Ra2HfP2Se (P-3m1) | ML-rev-vdW-DF2 | magnetization M: 0.000 μ_B/atom
Si2B3Mo (I41md) | ML-r²SCAN | magnetization M: 0.000 μ_B/atom
K3ReClF6 (P4/mbm) | ML-r²SCAN | magnetization M: 0.133 μ_B/atom
La4CSe4N5 (P1) | ML-r2SCAN+rVV10 | magnetization M: 0.000 μ_B/atom